# Values estimated by a neural network for materials that may not exist (not calculations)

- ZnRb2SiTe4 (I-42m): ML-r2SCAN with spin–orbit coupling conduction spin splitting coefficient α 0.0913 eV Å
- thortveitite-type cadmium pyrovanadate: ML-r2SCAN with spin–orbit coupling conduction spin splitting coefficient α 0.0000 eV Å
- germanous chloride (R-3m): ML-r2SCAN with spin–orbit coupling conduction spin splitting coefficient α 0.0000 eV Å
- Ba3GeO4 (Pmn21): ML-r2SCAN with spin–orbit coupling conduction spin splitting coefficient α 0.0696 eV Å